Estimates, from a fitted model

# ML-estimated shear modulus [GPa]; ML-estimated melting point [kelvins]; ML-estimated Debye temperature [K]; ML-estimated total thermal conductivity [W/(cm K)]
Zr$_{3}$GeC$_{2}$: 116 2700 560 0.270
Ti2In0.2Ga0.8B: 92 1800 518 0.238
Al$_{0.96}$In$_{0.04}$B$_{0.015}$N$_{1.017}$: 124 2400 880 0.189
Ti$_{0.885}$Mn$_{0.0224}$Cr$_{0.0896}$Se$_{0.0018}$: 43.2 1500 354 0.075
CaPr$_{1.86}$Bi$_{0.14}$O$_{4}$: 56 2200 389 0.0158
Zr$_{0.03}$Ti$_{0.97}$B$_{1.97}$ (#191): 260 3400 1189 1.06
MnMg(CO$_{3}$)$_{2}$: 54 1300 587 0.0473
K$_{2}$CsAlAs$_{2}$: 9.9 1100 179 0.0076
NbCrW: 83 2400 365 0.328
CO$_{4}$: 6.2 210 239 0.0313
TlGaSb$_{4}$Te$_{8}$: 15.7 740 161 0.0053
Si$_{3}$Zn$_{3}$Al$_{2}$O$_{12}$: 88 1800 675 0.0386
CsBaF$_{3}$: 16.1 1300 220 0.0155
NaCdF$_{3}$: 22.9 1100 326 0.0227
TiGa: 77 1700 452 0.297
Sr$_{2}$Al$_{5}$Bi$_{4}$PO$_{18}$: 35.7 1500 350 0.0135